crystal	functional	contact potential [eV]
P6/mmm HfB2 (10-11) covered by P6222 NbGe2 (10-11)	ML-r2SCAN+rVV10	0.19
P6/mmm SrPd5(10-10) on Fm-3m NiSi2(110)	ML-r2SCAN+rVV10	0.60
Im-3m Mo (110) covered by P63/mmc Zr3Al3C5 (0001), lattice match 3	ML-r2SCAN+rVV10	-1.69
P63/mmc Hf(0001) on P63/mmc MnBi(10-11)	ML-r2SCAN+rVV10	0.90
Fm-3m Cu(100) on Cmcm YSi(010)	ML-r2SCAN+rVV10	2.12
Fm-3m TiN (100) covered by Pm-3m TbHg (100), lattice match 2	ML-r2SCAN+rVV10	0.48
P63/mcm Zr5Si3 (0001) covered by I41/amd Sn (100), lattice match 3	ML-r2SCAN+rVV10	1.09
Fm-3m Au (100) covered by Im-3m Na (100), lattice match 4	ML-r2SCAN+rVV10	-2.56